Crystal; Space group; System; Theory; Surface energy [J m-2]
Sr3WN4; Pmn21; (010) surface; ML-r²SCAN+rVV10; 0.8